# Properties predicted by machine learning for possibly hypothetical materials (not simulated directly)

Calculations on Rb₃TaS₄ [Pnma] with ML-r2SCAN and r2SCAN+rVV10 yield an ε_∞ of 3.5.
With ML-r2SCAN meta-GGA, we obtain for Ba4HfO6 [R-3c] an ε_∞ of 4.1.